Machine-learning estimates, not calculations

Crystal & Space group & Case & Functional & Result \\
\hline
monoclinic hafnia & P2₁/c, No. 14 & Br(O)–Na(Hf) & surrogate HSE06 hybrid DFT & E_bind for (Br(O)-Na(Hf))[3+] formed from Br(O)[3+] + Na(Hf)[0] (positive means attraction) 2.31 eV \\
zincblende gallium(III) arsenide & F4̄3m, No. 216 & Si(As)–W(Ga) & ML-estimated HSE06 hybrid DFT & E_bind for (Si(As)-W(Ga))[+] formed from Si(As)[-] + W(Ga)[2+] (positive means attraction) 0.88 eV \\